Surrogate-model predictions

Crystal	Theory	Remark	Result
P4/mmm FePt(101) on R-3m MoB2(01-12)	surrogate r2SCAN+rVV10	-	work of separation per unit area 3.1 J m⁻²
magnesium (0001)/BiAlO3 (11-20) stack	surrogate r2SCAN+rVV10	this method failed a lab check: work of separation	work of separation per unit area 2.36 J m⁻²
nickel monosilicide (111)/hexagonal niobium nitride (10-10) stack	surrogate r2SCAN+rVV10	-	work of separation per unit area 2.49 J m⁻²
interface between scandium (0001) and V-terminated trivanadium silicide (001)	surrogate r2SCAN+rVV10	this method has passed no lab check, and failed one on pairs that react	interface separation energy 3.48 J m⁻²
HfRu (110)/rhodium silicide (110) stack	surrogate r2SCAN+rVV10	-	work of separation per unit area 4.3 J m⁻²
rhodium (100)/SrNb6O16 (010) stack	surrogate r2SCAN+rVV10	this method failed a lab check: work of separation	work of separation per unit area 1.86 J m⁻²
bismuth sulfide (100)/copper tantalum selenide (110) stack	surrogate r2SCAN+rVV10	-	work of separation per unit area 0.5 J m⁻²
Pm-3m TbZn(100) on Cmcm ScSi(111)	surrogate r2SCAN+rVV10	-	work of separation per unit area 2.42 J m⁻²
lead bromide (001)/Zn3Mo2O9 (001) stack	surrogate r2SCAN+rVV10	-	work of separation per unit area 0.44 J m⁻²
P3121 Te(10-10) on Fd-3m Ca2Ta2O7(100)	surrogate r2SCAN+rVV10	-	work of separation per unit area 0.29 J m⁻²
strontium oxide (100)/bismuth oxyiodide (001) stack	surrogate r2SCAN+rVV10	-	work of separation per unit area 0.32 J m⁻²
Mo2GaC (10-10)/hexagonal silicon nitride (11-20) stack	surrogate r2SCAN+rVV10	this method failed a lab check: work of separation	work of separation per unit area 3.33 J m⁻²
YRh2 (111)/NdMg2 (111) stack	surrogate r2SCAN+rVV10	-	work of separation per unit area 2.92 J m⁻²
cadmium chloride (0001)/RbTmO2 (0001) stack	surrogate r2SCAN+rVV10	-	work of separation per unit area 0.22 J m⁻²
Nb4AlC3 (0001)/Co2MnSi (111) stack	surrogate r2SCAN+rVV10	-	work of separation per unit area 4.84 J m⁻²
Pb(111) on ZnGa2O4(001) (spinel structure)	surrogate r2SCAN+rVV10	this method failed a lab check: a work of adhesion's change between two substrates	interface separation energy 0.83 J m⁻²
P4/nmm InBi(001) on Fm-3m TiC(100)	surrogate r2SCAN+rVV10	-	work of separation per unit area 0.65 J m⁻²
interface between lithium (110) and Sn-terminated calcium stannate (010)	surrogate r2SCAN+rVV10	this method failed a lab check: a work of adhesion's change between two substrates	interface separation energy 3.14 J m⁻²
P-3m1 CaMg2As2(10-11) on Pmc21 AlInN2(110) [wurtzite (10-10)]	surrogate r2SCAN+rVV10	-	work of separation per unit area 1.39 J m⁻²
copper (111)/phosphorus (010) stack	surrogate r2SCAN+rVV10	this method failed a lab check: work of separation	work of separation per unit area 1.51 J m⁻²
interface between cobalt aluminide (110) and calcium molybdate (112)	surrogate r2SCAN+rVV10	this method failed a lab check: a work of adhesion's change between two substrates	interface separation energy 0.82 J m⁻²
vanadium aluminum carbide (0001)/sodium iodide (100) stack	surrogate r2SCAN+rVV10	this method failed a lab check: work of separation	work of separation per unit area 0.75 J m⁻²
nickel antimonide (10-11)/silver aluminum telluride (103) stack	surrogate r2SCAN+rVV10	this method failed a lab check: work of separation	work of separation per unit area 1.31 J m⁻²
Nb4AlC3 (0001)/Ba3Nb2O8 (01-12) stack	surrogate r2SCAN+rVV10	this method failed a lab check: work of separation	work of separation per unit area 1.15 J m⁻²
VIr3 (100)/ScRh3 (100) stack	surrogate r2SCAN+rVV10	-	work of separation per unit area 7.21 J m⁻²
lanthanum dihydride (111)/magnesium tungstate (010) stack	surrogate r2SCAN+rVV10	this method failed a lab check: work of separation	work of separation per unit area 0.96 J m⁻²
rhenium (0001)/bismuth telluride (0001) stack	surrogate r2SCAN+rVV10	this method failed a lab check: work of separation	work of separation per unit area 1.63 J m⁻²
dizirconium silicide (101)/cadmium germanium arsenide (110) stack	surrogate r2SCAN+rVV10	this method failed a lab check: work of separation	work of separation per unit area 2.54 J m⁻²
ErMg (110)/Sr2SnS4 (100) stack	surrogate r2SCAN+rVV10	this method failed a lab check: work of separation	work of separation per unit area 1.71 J m⁻²
aluminum arsenide (100)/AgLaOS (102) stack	surrogate r2SCAN+rVV10	-	work of separation per unit area 1.48 J m⁻²
AuSn4 (010)/TlErS2 (0001) stack	surrogate r2SCAN+rVV10	this method failed a lab check: work of separation	work of separation per unit area 0.28 J m⁻²
Fm-3m CaF2(111) on Fm-3m BaS(100)	surrogate r2SCAN+rVV10	-	work of separation per unit area 0.39 J m⁻²